Surrogate-model predictions

* monoclinic ZrO2 (P21/c), F_i-O_i pair: surrogate HSE06 (remark: shallow levels aren't counted) transition level above valence band (-1/-3) 2.6 eV